Surrogate-model predictions

surrogate DFT-HSE06 predicts that a B–vacancy defect pair (B_Hf–V_Hf) in monoclinic HfO2 (space group P2_1/c, No. 14) has a binding energy (positive if they attract) (B_Hf(-1) + v_Hf(-4) → B_Hf–v_Hf(-5)) of 0.41 eV.
ML-predicted DFT-HSE06 gives Re on Si's site next to Te on Si's site in diamond cubic Si (space group Fd-3m) (remark: shallow levels aren't counted) a transition level below conduction band (+2/+1) of 0.59 eV.
estimated DFT-HSE06 gives a Se–Ni defect pair (Se_N–Ni_i) in GaN a binding energy (positive if they attract) (Se_N(+1) + Ni_i(+2) → Se_N–Ni_i(+3)) of -1.08 eV.
ML-predicted DFT-HSE06 gives a Be–Sb defect pair (Be_Si–Sb_Si) in 4H-SiC (space group P6_3mc, No. 186) a binding energy (positive if they attract) (between neutral defects) of 3.4 eV.
ML-predicted DFT-HSE06 predicts that a Ba–Nb defect pair (Ba_Zr–Nb_Zr) in m-ZrO2 (remark: shallow levels aren't counted) has a transition level above valence band (+1/-1) of 1.43 eV.
ML-estimated DFT-HSE06 gives a Ca–N defect pair (Ca_Al–N_i) in AlN a binding energy (positive if they attract) (Ca_Al(-1) + N_i(-3) → Ca_Al–N_i(-4)) of -0.8 eV.
ML-DFT-HSE06 gives Mo on La's site next to interstitial vanadium (V, which isn't a vacancy) in hexagonal La2O3 (space group P-3m1) (remark: shallow levels aren't counted) a transition level above valence band (-2/-3) of 4.93 eV.
ML-estimated DFT-HSE06 gives B on Y's site next to Si on Y's site in cubic Y2O3 (space group Ia-3) (remark: shallow levels aren't counted) a transition level above valence band (-1/-2) of 5.11 eV.
estimated DFT-HSE06 gives a S–F defect pair (S_O–F_i) in ZnO (remark: shallow levels aren't counted) a transition level above valence band (+1/-1) of 1.18 eV.
ML-predicted DFT-HSE06 predicts that an In–K defect pair (In_Al–K_i) in corundum (Al2O3) has a binding energy (positive if they attract) (In_Al(0) + K_i(+1) → In_Al–K_i(+1)) of 0.11 eV.
ML-estimated DFT-HSE06 gives Cu on Hf's site next to Ga on Hf's site in HfSiO4 (space group I41/amd) a binding energy (positive if they attract) (Cu_Hf(-3) + Ga_Hf(-1) → Cu_Hf–Ga_Hf(-4)) of -0.65 eV.
ML-predicted DFT-HSE06 gives Zr on Ca's site next to interstitial O in CaF2 (space group Fm-3m) (remark: shallow levels aren't counted) a transition level above valence band (0/-1) of 7.97 eV.
surrogate DFT-HSE06 predicts that a vacancy–C defect pair (V_Si–C_i) in α-quartz SiO2 (space group P3_221, No. 154) (remark: shallow levels aren't counted) has a transition level above valence band (0/-1) of 4.51 eV.
surrogate DFT-HSE06 predicts that a W–Zn defect pair (W_Hf–Zn_Hf) in HfZrO4 (space group Pc, No. 7) (ordered alloy) has a binding energy (positive if they attract) (Fermi level at the host's own trapped hole's level) of 0.18 eV.